LiHIBr in Pm by ML-r2SCAN meta-GGA -> non-SOC r2SCAN band gap 4.35 eV
Sr4P2Te in Fd-3m by ML-r2SCAN meta-GGA -> non-SOC r2SCAN band gap 1.67 eV